Surrogate-model predictions.

[ML-r2SCAN] hexagonal molybdenum indium zinc boride Mo4InZnB2 (P-6m2, #187): Re ε_r at 633 nm wavelength = 8
[ML-r2SCAN] orthorhombic intermetallic MgK2Ir (Imm2, #44): Re ε_r at 633 nm wavelength = 0